Compound & Symmetry & Case & Method & Remark & Result \\
\hline
Y2SiN & Cmcm & neutral v_N & ML-DFT-r2SCAN & - & vacancy-induced Δμ_tot 0.000 Bohr magnetons \\
HfCuSnGe & P4/nmm & - & ML-DFT-r2SCAN & - & imaginary dielectric function ε2(633 nm) 20.7 \\
MgIr5Al6 & Immm & - & ML-DFT-r2SCAN & - & maximum ρλ over the transport axes 31.6 ×10⁻¹⁶ Ω m² \\
Hf2MoSb & P4/mmm & - & ML-DFT-r2SCAN & - & 550 nm reflectance 51.0 % \\
Mg4Pd4Pt5 & I4/m & - & ML-DFT-r2SCAN & - & spectral width of the indefinite-permittivity range 0.000 eV \\
Nb3Mn4Sn & P4/mmm & - & ML-DFT-r2SCAN & - & maximum ρλ over the transport axes 42.0 ×10⁻¹⁶ Ω m² \\
SrVO3I & Pnma & - & ML-r2SCAN+SOC & - & conduction-band spin-splitting coefficient α 0.0000 eV Å \\
Mg2La3Zn & Cmmm & - & ML-DFT-r2SCAN & - & 633 nm reflectance 62.5 % \\
YIn2 & P4/n & neutral v_Y, Y-rich & ML-DFT-r2SCAN & - & defect formation energy without geometry optimisation 2.49 eV \\
BaAgNbS4 & P2_1/m & - & ML-r2SCAN+rVV10 shifted to the HSE06 gap & - & real refractive index (589 nm) 2.72 \\
54.8Al2O3–37.5Ta2O5–7.7TiO2 glass (mol%) & - & - & ML-r2SCAN+rVV10 & a learned potential made the glass & average bond length 1.881 angstrom \\
ordered In0.3Ga0.7 & P4/m & - & ML-DFT-r2SCAN & - & ratio of absorption cross-section to particle volume for a small sphere suspended in water at wavelengths of 400 to 700 nm 3.32 μm²/μm³ \\